# Properties predicted by machine learning for materials that may not exist (not first-principles results)

## amorphous Ge9Se58Te33
ML-r²SCAN+rVV10 results
remark: a learned potential made the glass
E: 16 GPa

## Pd(001)/rutile-type MgF2(101)
ML-r²SCAN+rVV10 with HSE06 band edges results
Schottky barrier height for electrons: 3.8 eV

## body-centered cubic tantalum, dilute Mn impurity
ML-DFT (r2SCAN) results
solution energy relative to the elemental solute: 0.3 eV

## HgCdS (18.75% Hg)–ZnCdSe (62.5% Zn) heterointerface (substrate: InP(110))
ML-HSE06 with spin–orbit coupling results
remark: this method failed a lab check
E_c(Zn0.625Cd0.375Se) - E_c(Hg0.1875Cd0.8125S): 0.5 eV

## CsCl-type AlDy, neutral missing Al atom (VAl), Al-rich
ML-DFT (r2SCAN) results
E_f: 1.2 eV

## NO14TaW3 [C2]
ML-r²SCAN+U results
estimated E_g: 2.0 eV

## CaCu3Al2 intermetallic [Pnma], (100) slab
an ML model of the study of adsorption in HSE06+D4 (starting from r²SCAN's structures) results
ΔE_N* (HSE06+D4): -1.0 eV

## Fe3Ga intermetallic [P63/mmc], Fe_Ga + Ga_Fe antisite pair, charge: 0
ML-DFT (r2SCAN) results
E_f (close antisite pair): 1.2 eV

## LaGaY intermetallic [P3m1], (01-15) slab
ML-DFT (r2SCAN) results
surface energy σ: 0.9 J/m^2

## Au(001)/orthorhombic perovskite-type LaInO3(100)
ML-r²SCAN+rVV10 with HSE06 band edges results
Schottky barrier height for electrons: 2.0 eV

## ordered Hg0.4Cd0.6Se [P3121]
ML-r²SCAN+rVV10 results
formation energy from the elements: -0.5 eV per atom

## Mg8Cu4W3SeO24 [P-1]
ML-hybrid DFT (HSE06) results
optical permittivity ε_opt: 4.1

## ZnCdSe (81.25% Zn)–Cd0.6875Mg0.3125S0.1875Se0.8125 heterointerface (substrate: Ge(110))
ML-HSE06 with spin–orbit coupling results
remark: this method failed a lab check
E_c(Cd0.6875Mg0.3125S0.1875Se0.8125) - E_c(Zn0.8125Cd0.1875Se): -0.2 eV

## melt-quenched amorphous Si0.58Ti0.22Zn0.2O1.8
ML-r²SCAN+rVV10 results
remark: a learned potential made the glass
E: 69 GPa

## CaPTe3 [P21/c]
ML-r²SCAN+rVV10 results
shear modulus: 14 GPa

## amorphous Mg31Sn28In22Zn19 oxide
ML-DFT (r2SCAN) results
remark: a learned potential made the glass
low-frequency dielectric constant: 14